Formula	Method	Remark	Result
Ge–Mg0.625Cd0.375Se heterointerface on InAs(001)	ML-HSE06 + spin-orbit coupling	this method failed a lab check	VBM of Ge relative to Cd0.375Mg0.625Se 1.98 eV
ZnTe0.375Se0.625–InAs heterointerface on InP(001)	ML-HSE06 + spin-orbit coupling	this method failed a lab check	VBM of ZnSe0.625Te0.375 relative to InAs -0.52 eV
In0.0625Al0.9375Sb/InAs0.75Sb0.25 on InAs(001)	ML-HSE06 + spin-orbit coupling	this method failed a lab check	VBM of In0.0625Al0.9375Sb relative to InAs0.75Sb0.25 -0.01 eV
Al0.375Ga0.625As0.6875P0.3125–GaP0.75As0.25 heterointerface on GaAs(001)	ML-HSE06 + spin-orbit coupling	this method failed a lab check	VBM of Al0.375Ga0.625As0.6875P0.3125 relative to GaAs0.25P0.75 -0.11 eV
In0.4375Al0.125Ga0.4375P/In0.125Ga0.875As0.75P0.25 on GaAs(001)	ML-HSE06 + spin-orbit coupling	this method failed a lab check	VBM of In0.4375Al0.125Ga0.4375P relative to In0.125Ga0.875As0.75P0.25 -0.46 eV
Ga0.375In0.625Sb–In0.375Al0.625As0.25Sb0.75 heterointerface on InP(001)	ML-HSE06 + spin-orbit coupling	this method failed a lab check	VBM of In0.625Ga0.375Sb relative to In0.375Al0.625As0.25Sb0.75 0.55 eV
Hg0.5625Zn0.3125Mg0.125Se–GaSb0.5As0.5 heterointerface on GaSb(001)	ML-HSE06 + spin-orbit coupling	this method failed a lab check	VBM of Hg0.5625Zn0.3125Mg0.125Se relative to GaAs0.5Sb0.5 -0.83 eV
Ge0.21875Si0.78125–Si heterointerface on Si0.9375Sn0.0625(001)	ML-HSE06 + spin-orbit coupling	this method failed a lab check	VBM of Si0.78125Ge0.21875 relative to Si 0.11 eV
In0.875Ga0.125As/InP on GaSb(001)	ML-HSE06 + spin-orbit coupling	this method failed a lab check	VBM of In0.875Ga0.125As relative to InP 0.27 eV
AlSb0.9375As0.0625–Zn0.5Cd0.5S0.125Se0.4375Te0.4375 heterointerface on InAs(001)	ML-HSE06 + spin-orbit coupling	this method failed a lab check	VBM of AlAs0.0625Sb0.9375 relative to Zn0.5Cd0.5S0.125Se0.4375Te0.4375 0.71 eV
Ga0.5625Al0.4375N–ZnO heterointerface on GaN(0001)	ML-HSE06 + spin-orbit coupling	this method failed a lab check	VBM of Al0.4375Ga0.5625N relative to ZnO -0.38 eV
CdSe/In0.0625Ga0.9375Sb on CdSe0.875Te0.125(001)	ML-HSE06 + spin-orbit coupling	this method failed a lab check	VBM of CdSe relative to In0.0625Ga0.9375Sb -1.41 eV
Ga0.875In0.125As–In0.5Al0.5As0.6875Sb0.3125 heterointerface on In0.375Al0.625As(001)	ML-HSE06 + spin-orbit coupling	this method failed a lab check	VBM of In0.125Ga0.875As relative to In0.5Al0.5As0.6875Sb0.3125 -0.16 eV
In0.5625Ga0.4375As/In0.125Ga0.875As on In0.125Al0.8125Ga0.0625As0.5Sb0.5(001)	ML-HSE06 + spin-orbit coupling	this method failed a lab check	VBM of In0.5625Ga0.4375As relative to In0.125Ga0.875As -0.16 eV
Ga0.625Al0.375As–Al0.6875Ga0.3125As0.875Sb0.125 heterointerface on GaAs(001)	ML-HSE06 + spin-orbit coupling	this method failed a lab check	VBM of Al0.375Ga0.625As relative to Al0.6875Ga0.3125As0.875Sb0.125 -0.09 eV
Ga0.75Al0.25Sb–CdTe0.4375S0.5625 heterointerface on GaSb(001)	ML-HSE06 + spin-orbit coupling	this method failed a lab check	VBM of Al0.25Ga0.75Sb relative to CdS0.5625Te0.4375 1.04 eV
Al0.5625In0.4375As–GaP0.25As0.75 heterointerface on GaAs(001)	ML-HSE06 + spin-orbit coupling	this method failed a lab check	VBM of In0.4375Al0.5625As relative to GaAs0.75P0.25 -0.09 eV
ZnTe0.375S0.625–GaSb0.5P0.5 heterointerface on GaAs(110)	ML-HSE06 + spin-orbit coupling	this method failed a lab check	VBM of ZnS0.625Te0.375 relative to GaP0.5Sb0.5 -0.91 eV
InP0.875As0.125–In0.3125Al0.5625Ga0.125P0.625Sb0.375 heterointerface on AlP0.1875Sb0.8125(001)	ML-HSE06 + spin-orbit coupling	this method failed a lab check	VBM of InAs0.125P0.875 relative to In0.3125Al0.5625Ga0.125P0.625Sb0.375 -0.34 eV
Zn0.4375Hg0.5625S–AlP0.3125As0.6875 heterointerface on In0.1875Ga0.8125As(001)	ML-HSE06 + spin-orbit coupling	this method failed a lab check	VBM of Hg0.5625Zn0.4375S relative to AlAs0.6875P0.3125 -0.44 eV
Al0.3125In0.6875P–GaAs heterointerface on In0.6875Al0.3125P(001)	ML-HSE06 + spin-orbit coupling	this method failed a lab check	VBM of In0.6875Al0.3125P relative to GaAs -0.68 eV
In0.25Ga0.75As0.8125Sb0.1875–Al0.5Ga0.5As0.25Sb0.75 heterointerface on In0.375Ga0.625As(110)	ML-HSE06 + spin-orbit coupling	this method failed a lab check	VBM of In0.25Ga0.75As0.8125Sb0.1875 relative to Al0.5Ga0.5As0.25Sb0.75 -0.31 eV
GaP–Ga0.8125Al0.1875As heterointerface on GaP(001)	ML-HSE06 + spin-orbit coupling	this method failed a lab check	VBM of GaP relative to Al0.1875Ga0.8125As -0.60 eV
Mg0.625Cd0.375S–Ga0.0625Al0.9375As heterointerface on In0.25Ga0.75P(001)	ML-HSE06 + spin-orbit coupling	this method failed a lab check	VBM of Cd0.375Mg0.625S relative to Al0.9375Ga0.0625As -1.70 eV